Surrogate-model predictions for possibly hypothetical materials.

compound, space group, theory, static dielectric constant ε_0
scheelite-type HfGeO₄, -, ML-r2SCAN, 16.1
Cs5Ta2V3As10S35, P31m, ML-r2SCAN and HSE06, 8.4
tetragonal MnH₅B₉Br₅Cs, "P4/nmm, No. 129", ML-r2SCAN and r2SCAN+rVV10, 4.50
monoclinic LiSrBiMoO₆, "P2₁/m, No. 11", ML-r2SCAN, 12.1
triclinic La₃Y₃Fe₂O₁₂, "P1̄, No. 2", ML-r2SCAN+U and HSE06, 21.5
monoclinic Ba₃Nb₅O₁₄N, "Pc, No. 7", ML-r2SCAN, 68
rhombohedral Zn₃FeYO₆, "R3m, No. 160", ML-r2SCAN+U and HSE06, 12.6
monoclinic Ba₂Cr₂Te₄O₁₃, "C2/m, No. 12", ML-r2SCAN+U and HSE06, 11.9
DyCrO4F, P21/c, ML-r2SCAN, 9.8
orthorhombic Cs₃TaO₄, "Pmmn, No. 59", ML-r2SCANh, 7.9
cubic Sc₁₂TiO₂₀, "I23, No. 197", ML-r2SCANh, 18.6
rhombohedral CaY₆Nb₆O₁₈, "R3̄, No. 148", "ML-r2SCAN, with HSE06's ε∞", 14.4
orthorhombic MnTi₂O₆, "Pbcn, No. 60", ML-r2SCAN+U and HSE06, 41.5
cubic Ba₆TiO₈, "Fm3̄m, No. 225", ML-r2SCAN, 37.3
hexagonal Cs₂S₂O₆, "P6₃mc, No. 186", ML-r2SCAN, 5.33
tetragonal Rb₂Gd₂UGe₂O₁₁, "P4₂/m, No. 84", ML-r2SCAN, 12.2